Calculated results with some random noise added

* α-gallium mononitride, Va(Ga)-Sn(Ga) associate: approximate HSE06 pair binding energy (Sn(Ga)• + Va(Ga)′′′ ⇌ (Sn(Ga)-Va(Ga))′′, > 0 is attractive) 1.4 eV
* ferroelectric orthorhombic hafnium(IV) oxide, Si(Hf)-C(O) associate: approximate HSE06 (1+/2−) charge transition level above the VBM 3.6 eV
* alpha-aluminum(III) oxide, Ge(Al)-C(O) associate: approximate HSE06 pair binding energy (C(O)′′ + Ge(Al)• ⇌ (C(O)-Ge(Al))′, > 0 is attractive) 3.16 eV
* 4H-carborundum [P63mc], N(C)-N(C) associate: approximate HSE06 (remark: N_C–N_C(+1) may not be converged) (2+/1+) charge transition level above the VBM 3.13 eV